- amorphous TiO₂-ZrO₂-La₂O₃ (molar ratio 49.7:37.3:13): ML-r2SCAN+rVV10 (remark: a learned potential made the glass) E_form -3.6 eV atom⁻¹
- amorphous As25Sb12Te63: ML-r2SCAN+rVV10 (remark: a learned potential made the glass) E_form 0.1 eV atom⁻¹
- amorphous HfO₂-Al₂O₃-Y₂O₃ (molar ratio 85.7:8.6:5.7): ML-r2SCAN+rVV10 (remark: a learned potential made the glass) E_form -3.7 eV atom⁻¹
- amorphous S₅₆Sb₂₆Ge₁₈: ML-r2SCAN+rVV10 (remark: a learned potential made the glass) E_form -0.2 eV atom⁻¹
- amorphous Te₄₃S₃₆Si₂₁: ML-r2SCAN+rVV10 (remark: a learned potential made the glass) E_form -0.3 eV atom⁻¹
- amorphous Se₅₉Ge₁₆Ga₁₄Te₁₁: ML-r2SCAN+rVV10 (remark: a learned potential made the glass) E_form -0.3 eV atom⁻¹
- amorphous Si57Zr27Ca16 oxynitride with 13% N: ML-r2SCAN+rVV10 (remark: a learned potential made the glass) E_form -3.0 eV atom⁻¹
- amorphous Sb55Te19Se26: ML-r2SCAN+rVV10 (remark: a learned potential made the glass) E_form 0.0 eV atom⁻¹
- amorphous BaO-ZrO₂-ZnO (molar ratio 45:36:19): ML-r2SCAN+rVV10 (remark: a learned potential made the glass) E_form -3.1 eV atom⁻¹
- amorphous TeO₂-GeO₂-Al₂O₃ (molar ratio 59.7:29.8:10.5): ML-r2SCAN+rVV10 (remark: a learned potential made the glass) E_form -1.6 eV atom⁻¹
- amorphous Te61Pb39 oxide: ML-r2SCAN+rVV10 (remark: a learned potential made the glass) E_form -1.2 eV atom⁻¹
- amorphous Al₂O₃-BaO (31.9 mol% BaO, balance Al₂O₃): ML-r2SCAN+rVV10 (remark: a learned potential made the glass) E_form -3.3 eV atom⁻¹
- amorphous Zn57Fe43 oxide: ML-r2SCAN+rVV10 (remark: a learned potential made the glass) E_form -1.7 eV atom⁻¹
- amorphous In₀.₅₉Ti₀.₄₁O₀.₉₄N₀.₅₁: ML-r2SCAN+rVV10 (remark: a learned potential made the glass) E_form -1.9 eV atom⁻¹
- amorphous Zr₄₀B₃₂H₂₈ (1.929 g/cm3): ML-r2SCAN+rVV10 (remark: a learned potential made the glass) E_form -0.5 eV atom⁻¹
- amorphous Ta₂O₅-GeO₂-TiO₂-Nb₂O₅ (molar ratio 34.7:30.6:30.6:4.2): ML-r2SCAN+rVV10 (remark: a learned potential made the glass) E_form -2.8 eV atom⁻¹
- amorphous Si₅₁C₂₅H₁₉O₅ (2.217 g/cm3): ML-r2SCAN+rVV10 (remark: a learned potential made the glass) E_form -0.1 eV atom⁻¹
- amorphous ZrO₂-SiO₂-TiO₂ (29 mol% SiO₂ and 19 mol% TiO₂, balance ZrO₂): ML-r2SCAN+rVV10 (remark: a learned potential made the glass) E_form -3.4 eV atom⁻¹
- amorphous W₅₉Hf₄₁: ML-DFT (r2SCAN) (remark: a learned potential made the glass) E_form 0.2 eV atom⁻¹
- amorphous Ti80H20 at 3.029 g/cm³: ML-r2SCAN+rVV10 (remark: a learned potential made the glass) E_form 0.1 eV atom⁻¹
- amorphous Ge15Bi85: ML-r2SCAN+rVV10 (remark: a learned potential made the glass) E_form 0.1 eV atom⁻¹
- amorphous In₂O₃-TiO₂-SnO₂ (molar ratio 44.9:33.3:21.7): ML-r2SCAN+rVV10 (remark: a learned potential made the glass) E_form -2.2 eV atom⁻¹
- amorphous Zr40Ga31N29 oxide: ML-r2SCAN+rVV10 (remark: a learned potential made the glass) E_form -2.6 eV atom⁻¹
- amorphous Se₈₀Ge₁₂In₈: ML-r2SCAN+rVV10 (remark: a learned potential made the glass) E_form -0.1 eV atom⁻¹